Machine-learning estimates, not calculations

rock-salt MgO, V_O-Mn_i complex by ML-HSE06 -> charge-conserving binding energy for v_O(0) + Mn_i(+1) → v_O–Mn_i(+1) 1.42 eV
monoclinic HfO2 (P21/c), Br on O's site next to interstitial Co by ML-HSE06 -> defect-pair binding energy for Br_O(+1) + Co_i(-1) → Br_O–Co_i(0) 0.75 eV
Ge-I, complex of a vacant Ge site and an extra, interstitial Cu atom by surrogate HSE06 -> binding energy evaluated at mid-gap 1.35 eV
4H-SiC, N interstitial with Se on the Si sublattice as its nearest neighbour by ML-predicted HSE06 -> pair binding energy (Se_Si(+2) + N_i(0) → Se_Si–N_i(+2)) 0.2 eV